According to ML-r²SCAN, quasi-harmonic to first order, CaO4Pr2 [Fd-3m, #227] has a mean linear thermal expansion at 300 K by r2SCAN of 7 10⁻⁶/K.
According to an ML model of a learned potential, amorphous Ta66Si31La3 oxynitride with 15% N has a density of 5.7 g/cm³.
At the ML-hybrid DFT (HSE06) level, amorphous Ge17As24Si11Te39Se9 (remark: a learned potential made the glass) shows a predicted gap without tail states of 1.5 eV.
At the ML-r²SCAN with HSE06 band edges level, Ni2Si on an AlAs(001) substrate (remark: this method failed a lab check) shows an electron barrier of 0.9 eV.
According to ML-r²SCAN+rVV10, Ba9Ca6Br20Cl10 [R-3m] has a hole mass of 4 m_e.
At the ML-r²SCAN+rVV10 level, P63/mmc MoTe2(0001) on Pm-3m SrTiO3(100) (remark: this method failed a lab check) shows a work of separation of 0.4 J/m².
At the ML-DFT (r2SCAN) level, FeGaTb3Te7 [P63, #173] shows a formation energy of -1.1 eV/atom.
According to ML-DD-RSH-CAM, O vacancy in SrP2O6 [P-31m] (remark: further charges may be stable) has a transition level above valence band (0/-1) of 8.1 eV.